Predictions of a model fitted to DFT for real and hypothetical materials (not simulated directly).

HfRu4Pd [No. 216] was studied in ML-r2SCAN meta-GGA, where its current spin polarization equals 0 %.
Within ML-r2SCAN meta-GGA, FeCo2P [No. 225] is found to have a current spin polarization of 100 %.
CeY2VCuSb7 [No. 166] was studied in ML-r²SCAN+rVV10, where its current spin polarization equals -28 %.
Within ML-r²SCAN+rVV10, Rb2CuCrSe4 [No. 70] is found to have a current spin polarization of 99 %.
Within ML-r2SCAN meta-GGA, FePdOTe [No. 129] is found to have a current spin polarization of 11 %.
Within ML-r²SCAN+rVV10, EuThAuTe3 [P21/m] is found to have a current spin polarization of 62 %.
PbCoIrO6 [No. 102] was studied in ML-r²SCAN+U, where its current spin polarization equals -13 %.
Within ML-r2SCAN meta-GGA, SmOs2B2 [No. 70] (remark: 4f moments left out) is found to have a current spin polarization of -2 %.
Within ML-r2SCAN meta-GGA, Zr3Ni4As4 [No. 71] is found to have a current spin polarization of 6 %.
SrCuCrTe3 [No. 63] was studied in ML-r2SCAN meta-GGA, where its current spin polarization equals 60 %.
Cu2Br13 [No. 2] was studied in ML-r²SCAN+rVV10, where its current spin polarization equals -35 %.
Nb6CoRu [Pm-3] was studied in ML-r2SCAN meta-GGA, where its current spin polarization equals -4 %.
ZrMn2 [No. 194] was studied in ML-r2SCAN meta-GGA, where its current spin polarization equals 22 %.
AuV4Se8 [No. 216] was studied in ML-r2SCAN meta-GGA, where its current spin polarization equals -20 %.
Within ML-r²SCAN+rVV10, CsBaCrS4 [No. 11] is found to have a current spin polarization of 100 %.
Ni8Sn [No. 217] was studied in ML-r2SCAN meta-GGA, where its current spin polarization equals 56 %.
Within ML-r2SCAN meta-GGA, W6Mn5Ir [Immm] is found to have a current spin polarization of -8 %.
La4RuSn3 [No. 25] was studied in ML-r2SCAN meta-GGA, where its current spin polarization equals 2 %.
MnCrSe4 [No. 12] was studied in ML-r²SCAN+rVV10, where its current spin polarization equals 27 %.
Mn6NSi [No. 123] was studied in ML-r2SCAN meta-GGA, where its current spin polarization equals -11 %.
Al24Fe2Pd6Pt3Au6 [No. 1] was studied in ML-r2SCAN meta-GGA, where its current spin polarization equals 15 %.
LiCr4Te8 [F-43m] was studied in ML-r2SCAN meta-GGA, where its current spin polarization equals 0 %.
Sn2FeGe [P21/m] was studied in ML-r2SCAN meta-GGA, where its current spin polarization equals 38 %.
CaMo2Fe10 [No. 71] was studied in ML-r2SCAN meta-GGA, where its current spin polarization equals 32 %.
Within ML-r2SCAN meta-GGA, Ru2Al [Cmcm] is found to have a current spin polarization of 9 %.
Within ML-r2SCAN meta-GGA, CeTl2V6Zn60 [No. 36] is found to have a current spin polarization of -6 %.
Y7Mn2Si2 [Imm2] was studied in ML-r2SCAN meta-GGA, where its current spin polarization equals 11 %.
Within ML-r2SCAN meta-GGA, Cr2Zn12Si7 [No. 174] is found to have a current spin polarization of 0 %.
Within ML-r2SCAN meta-GGA, SrIrZn2 [No. 63] is found to have a current spin polarization of 7 %.
Cr5Ga2 [No. 72] was studied in ML-r2SCAN meta-GGA, where its current spin polarization equals 13 %.
Ga3CoCuGe [No. 160] was studied in ML-r2SCAN meta-GGA, where its current spin polarization equals 26 %.
Np2Ni2Ga [No. 166] was studied in ML-r2SCAN meta-GGA, where its current spin polarization equals -19 %.